# Values estimated by a neural network

formula  symmetry  case  method  valence band maximum below the vacuum level [eV]
HfMn₂SbPO₁₀  R3  (01-15)-oriented surface, from the bulk band edges  ML-r2SCAN+U  7.43
TiNbSbO₆  P2₁/c  (10-2)-oriented surface, from the bulk band edges  ML-HSE06 hybrid DFT  7.50
β-ferrous sulfate  -  (100)-oriented surface, from the bulk band edges  ML-HSE06 hybrid DFT  8.07
U₂O₃Br₄  C2/m  (10-1)-oriented surface, from the bulk band edges  ML-HSE06 hybrid DFT  7.63